Estimates, from a fitted model

# ML-estimated bulk modulus K [GPa]; ML-estimated total thermal conductivity [W m⁻¹ K⁻¹]; ML-estimated enthalpy of formation from the elements [eV atom⁻¹]; ML-estimated atomic volume [Å³/atom]; ML-estimated melting point T_m [kelvin]
CsEuFe4Sb4 = 39.4, 1.68, -0.34, 24.5, 1314
O2Ni (P-3m1) = 64, 71, -0.80, 9.81, 1216
Cs2SeBr6 = 14.1, 0.498, -1.08, 34.1, 899
TeIrS4 (Pnma) = 46.9, 4.83, -0.29, 21.2, 1064
Ta3B = 255, 27.3, -0.42, 14.58, 2814
InCo = 121, 25.4, -0.03, 15.56, 1304
Be(AlH4)2 = 14.5, 7.9, -0.03, 11.70, 467
KNiF4 = 41.9, 2.31, -2.35, 13.85, 902
Sr5As3 (P63/mcm) = 40.3, 1.27, -1.18, 31.6, 1739
Cs4SnBr6 = 10.6, 0.293, -1.73, 42.2, 796
Hg4Si2O7(OLi)2 = 85, 1.89, -1.74, 12.89, 1075
BaSrS2O6 = 51, 1.56, -2.45, 15.33, 1256
NiP12Ru4 = 178, 12.1, -0.55, 14.59, 1555
Sr(FeIn3)4 (Im-3) = 72, 7.8, -0.10, 21.3, 1004
ZrRhP = 197, 8.2, -1.36, 15.17, 2217
Cs9Ta6InPt5 = 26.4, 1.21, -0.18, 34.1, 1059